Estimated by a model fitted to DFT

| formula | system | theory | migration barrier [eV] |
|---|---|---|---|
| InP | potassium interstitial migration, charge state +1 | ML-estimated HSE06 hybrid DFT | 1.16 |